Approximate values from a learned model for materials that may not exist:

With ML-r2SCAN, we obtain for a-In–Zr–Co (55 at.% In, 41 at.% Zr and 4 at.% Co) (remark: a learned potential made the glass) a density ρ of 7.3 g/cm3.
Calculations on In2Zr6Ge2O(PO4)12 (R-3) with ML-r2SCAN yield an isotopically pure average lattice thermal conductivity at 300 K (r2SCAN, BTE) of 1.1 W/(m·K).
Calculations on Al(111) [Fm-3m] on In2O3(100) [Ia-3] with ML-r²SCAN+rVV10 with HSE06 band edges (remark: this method failed a lab check) yield an n-SBH of -0.4 eV.
Calculations on Sr0.7Hf0.3O1.3 on an InP substrate with ML-r²SCAN with hybrid band edges (remark: a learned potential made the glass; this method failed a lab check) yield an electron barrier height of 2.2 eV.